Calculated results with some random noise added

Crystal & Space group & Case & Method & Result \\
\hline
monoclinic HfO2 & - & single Y atom replacing Hf next to Sn on the Hf sublattice & approximate HSE06 & stabilization energy of the pair in Sn_Hf(0) + Y_Hf(0) → Sn_Hf–Y_Hf(0) 0.4 eV \\
alpha-Al2O3 & R-3c & complex of substitutional Zn on the Al sublattice and a Zn atom occupying an Al site & approximate HSE06 & binding energy (Fermi level at the conduction band's bottom) -0.41 eV \\
2H-WSe2 & P63/mmc & vacant Se site next to one Cl atom in place of a host Se atom & approximate HSE06 & binding energy (positive if they attract) (between neutral defects) 0.34 eV \\